Machine-learning estimates, not calculations

estimated r2SCAN+rVV10 predicts that Ru$_2$B$_3$(10-12) [P6$_3$/mmc] grown on ScAlN$_2$(010) [Pmc2$_1$] [wurtzite (10-10)] (remark: this method failed a lab check: work of separation) has a work of separation of 3.14 J/m². estimated r2SCAN+rVV10 gives Ni$_3$C(10-14) [R-3c] grown on Cu$_3$Al(100) [Pmmn] a work of separation of 3.63 J/m². estimated r2SCAN+rVV10 predicts that Cu(110) [Fm-3m] grown on LaMg$_3$(100) [Fm-3m] has a work of separation of 2.34 J/m². estimated r2SCAN+rVV10 gives P4/mmm NbIr(110) on I4/m Zr5Te4(110) a work of separation of 2.27 J/m². estimated r2SCAN+rVV10 gives V(110) [Im-3m] grown on NbN(100) [Fm-3m] a work of separation of 3.92 J/m². estimated r2SCAN+rVV10 gives Pt$_2$Si(112) [I4/mmm] grown on Bi$_2$MoO$_6$(100) [Pca2$_1$] (remark: this method failed a lab check: work of separation) a work of separation of 0.96 J/m². estimated r2SCAN+rVV10 predicts that Ti(0001)/Y$_2$Si$_2$O$_7$(110) (remark: this method failed a lab check: a work of adhesion's change between two substrates) has a work of separation of 1.86 J/m². estimated r2SCAN+rVV10 gives TiAl(001) [P4/mmm] grown on NaCl(100) [Fm-3m] (remark: this method failed a lab check: work of separation) a work of separation of 0.37 J/m².